Estimated by a model fitted to DFT

Ga(010) bonded to wurtzite-structured GaN(11−20) by surrogate r2SCAN+rVV10 (remark: this method failed its lab check) -> work of separation 1.6 J/m²
Mo$_{2}$B(211)/ErMg(100) interface by surrogate r2SCAN+rVV10 -> work of separation 3.4 J/m²
V$_{3}$S(100)/TaB(010) interface by surrogate r2SCAN+rVV10 -> work of separation 5.2 J/m²
Rh$_{2}$P(111)/Hf$_{5}$Te$_{4}$(110) interface by surrogate r2SCAN+rVV10 -> work of separation 1.8 J/m²
Nb$_{5}$N$_{6}$(10-10)/WN(10-10) interface by surrogate r2SCAN+rVV10 -> work of separation 2.6 J/m²
P-62m TaN(11-20) on P42/mnm ZnF2(101) by surrogate r2SCAN+rVV10 (remark: this method failed a lab check: work of separation) -> work of separation 1.5 J/m²
Os(0001)/SnO$_{2}$(100) interface by surrogate r2SCAN+rVV10 (remark: this method failed a lab check: work of separation) -> work of separation 1.9 J/m²
Cu(001) on CaO(001) (rock salt structure) by surrogate r2SCAN+rVV10 (remark: this method failed a lab check: a work of adhesion's change between two substrates) -> work of separation 0.9 J/m²
CaTiO$_{3}$(100)/Zn$_{3}$P$_{2}$(001) interface by surrogate r2SCAN+rVV10 -> work of separation 0.8 J/m²
RuAl(111)/SrF$_{2}$(111) interface by surrogate r2SCAN+rVV10 (remark: this method failed a lab check: work of separation) -> work of separation 1.1 J/m²
P-3m1 HfTe2(0001) on C2/m As2Te3(100) by surrogate r2SCAN+rVV10 (remark: this method failed a lab check: work of separation) -> work of separation 0.2 J/m²
Xe(111)/MnO(100) interface by surrogate r2SCAN+rVV10 -> work of separation 0.3 J/m²